# Surrogate-model predictions for known or invented materials (not simulated directly)

formula  functional  remark  n-type SBH [eV]
cubic HfN(100) deposited on monoclinic Lu2SiO5(20-1)  ML-r²SCAN+rVV10 with HSE06 band edges  this method failed a lab check  1.31
cubic TiN(100) deposited on tetragonal Sr4As2O(001)  ML-r²SCAN+rVV10 with HSE06 band edges  this method failed a lab check  0.27